Estimates, from a fitted model

# ML-estimated total thermal conductivity [W/(m K)]; ML-estimated Young's modulus [GPa]; ML-estimated ΔH_f [eV/atom]; ML-estimated incompressibility [GPa]
Eu<sub>0.01</sub>Ca<sub>0.99</sub>Cd<sub>2</sub>P<sub>2</sub> = 3.41 90 -0.71 64
Ba<sub>4</sub>P<sub>4</sub>Ge = 1.13 56 -1.1 39.7
Hf<sub>0.99</sub>Zr<sub>0.01</sub>SiO<sub>4</sub> = 11.5 300 -3.6 248
Tb<sub>2</sub>MgGe<sub>3</sub>O<sub>10</sub> = 2.63 140 -2.8 130
In<sub>3</sub>N<sub>4</sub> = 21.2 160 0.10 144
cubic Sm<sub>3</sub>Y<sub>5</sub>O<sub>12</sub> (space group Ia-3d) = 5.7 170 -3.9 142
Ti<sub>0.21</sub>In<sub>0.79</sub>FeGe = 1.66 150 -0.13 111
ZnSnP<sub>1.41</sub>As<sub>0.59</sub> = 3.69 100 -0.29 68
SiGeTe<sub>3</sub> = 1.31 32 -0.16 28.2
CuI<sub>11</sub>Lu<sub>3</sub> = 0.57 20 -1.3 14.1
S0.3Se0.7 = 1.41 23 0.00 13.2
Zr7Ag3Sn = 6.5 130 -0.31 108
Sc2Ti2O7 (space group C2/m) = 4.71 170 -3.5 149
Cs<sub>2</sub>CdO<sub>2</sub> = 1.03 35 -1.3 34.0
orthorhombic TeBr (space group Aea2) = 1.01 19 -0.24 13.9
FeAs<sub>3</sub> = 6.1 210 -0.21 116